Within ML-r2SCAN, LuMgPt4Ga2 (space group P4/mmm) is found to have an estimated bandgap energy of 0.00 eV.
monoclinic WMgYLiN4 (space group P2_1, monoclinic) was studied in ML-r2SCAN, where its estimated bandgap energy equals 3.14 eV.
tetragonal Al2Co2PdAgTi2 (space group P-4m2, tetragonal) was studied in ML-r2SCAN, where its estimated bandgap energy equals 0.00 eV.
Within ML-r2SCAN, tetragonal Ag2PtIn (space group P4/mmm, tetragonal) is found to have an estimated bandgap energy of 0.00 eV.
Within ML-r²SCAN+U, Ca2Cd3NiAsO9 (space group Cmm2) is found to have an estimated bandgap energy of 0.59 eV.
hexagonal Li2BC9 (space group P-6m2, hexagonal) was studied in ML-r2SCAN, where its estimated bandgap energy equals 0.00 eV.
Within ML-r²SCAN+rVV10, SrZr5AlZnSi (space group P63/mmc) is found to have an estimated bandgap energy of 0.00 eV.
tetragonal SnCoPt2 (space group I4/mmm, tetragonal) was studied in ML-r2SCAN, where its estimated bandgap energy equals 0.00 eV.
Ni3Cu (space group Pmmm) was studied in ML-r2SCAN, where its estimated bandgap energy equals 0.00 eV.
trigonal Zn2LaBaSi2 (space group P-3m1, trigonal) was studied in ML-r²SCAN+rVV10, where its estimated bandgap energy equals 0.00 eV.
Within ML-r²SCAN+rVV10, triclinic FeSb3C8N8H20F24 (space group P1, triclinic) is found to have an estimated bandgap energy of 2.13 eV.
hexagonal Zr3SiC2 (space group P6_3/mmc, hexagonal) was studied in ML-r2SCAN, where its estimated bandgap energy equals 0.00 eV.
Within ML-r2SCAN, hexagonal Ga5Ba5Si (space group P-6m2, hexagonal) is found to have an estimated bandgap energy of 0.00 eV.
Within ML-r²SCAN+rVV10, monoclinic LuCd2HgCuTe5 (space group C2, monoclinic) is found to have an estimated bandgap energy of 0.82 eV.
hexagonal Zr3Te4 (space group P6_3/m, hexagonal) was studied in ML-r²SCAN+rVV10, where its estimated bandgap energy equals 0.00 eV.
tetragonal InNi4Yb7Ge12 (space group P4/m, tetragonal) was studied in ML-r2SCAN, where its estimated bandgap energy equals 0.00 eV.
Within ML-r2SCAN, tetragonal TaZr3Hf5Ge10 (space group I4/m, tetragonal) is found to have an estimated bandgap energy of 0.00 eV.
tetragonal Zn2K3HF6 (space group I4/mmm, tetragonal) was studied in ML-r2SCAN, where its estimated bandgap energy equals 4.19 eV.
rhombohedral LiSr3Be3B3O9F4 (space group R3m, rhombohedral) was studied in ML-r2SCAN, where its estimated bandgap energy equals 5.66 eV.
Within ML-r2SCAN, hexagonal Pt3IrGa18Ba2 (space group P6/mmm, hexagonal) is found to have an estimated bandgap energy of 0.00 eV.
Within ML-r²SCAN+rVV10, monoclinic C8H16Br4Cl2Te (space group P2_1/c, monoclinic) is found to have an estimated bandgap energy of 2.73 eV.
Within ML-r2SCAN, rhombohedral GaRh3Y2 (space group R-3m, rhombohedral) is found to have an estimated bandgap energy of 0.00 eV.
Within ML-r2SCAN, orthorhombic NiMn2W (space group Pmma, orthorhombic) is found to have an estimated bandgap energy of 0.00 eV.
orthorhombic ZnCs2SiSe4 (space group Fddd, orthorhombic) was studied in ML-r2SCAN, where its estimated bandgap energy equals 3.03 eV.
Within ML-r2SCAN, triclinic MoAl8Be8Si7N24 (space group P1, triclinic) is found to have an estimated bandgap energy of 1.50 eV.
Within ML-r2SCAN, orthorhombic SnTi3Ag2 (space group Cmmm, orthorhombic) is found to have an estimated bandgap energy of 0.00 eV.
Al5Ga5Sb4 (space group Pm-3m) was studied in ML-r²SCAN+rVV10, where its estimated bandgap energy equals 0.00 eV.
Dy3Zr4SiPb3W (space group R-3m) was studied in ML-r2SCAN (remark: 4f levels left out), where its estimated bandgap energy equals 0.00 eV.
triclinic yttrium niobate (YNbO4) (space group P-1, triclinic) was studied in ML-PBEsol, where its estimated bandgap energy equals 3.52 eV.
orthorhombic GeAs2O5 (space group Pnma, orthorhombic) was studied in ML-r²SCAN+rVV10, where its estimated bandgap energy equals 3.21 eV.
Within ML-r2SCAN, tetragonal ordered Ti0.5Zr0.5Al3 (space group I4/mmm, tetragonal) is found to have an estimated bandgap energy of 0.00 eV.
Within ML-r2SCAN, tetragonal Ga3TiBaSi3 (space group P4/mbm, tetragonal) is found to have an estimated bandgap energy of 0.00 eV.